Surrogate-model predictions

CoSi(100) deposited on PbCl2(100) by estimated r2SCAN+rVV10 (remark: this method failed a lab check: work of separation) => ideal work of separation 0.86 J m⁻²
Ni3Ge(100) deposited on TbMg(100) by estimated r2SCAN+rVV10 => ideal work of separation 4.03 J m⁻²
TaB(111) deposited on Ag3Sn(001) by estimated r2SCAN+rVV10 => ideal work of separation 2.41 J m⁻²
P6322 Ni3N(11-21) on Fm-3m CaF2(111) by estimated r2SCAN+rVV10 (remark: this method failed a lab check: work of separation) => ideal work of separation 0.54 J m⁻²
MnPd(110) deposited on Ta3N5(001) by estimated r2SCAN+rVV10 (remark: this method failed a lab check: work of separation) => ideal work of separation 2.2 J m⁻²
Cmcm Y3Ge4(001) on Pnma PdSi(111) by estimated r2SCAN+rVV10 => ideal work of separation 2.06 J m⁻²
TaSe3(001) deposited on CuAl(11-2) by estimated r2SCAN+rVV10 => ideal work of separation 1.21 J m⁻²
Pt(111) deposited on PdF4(100) by estimated r2SCAN+rVV10 (remark: this method failed a lab check: work of separation) => ideal work of separation 2.1 J m⁻²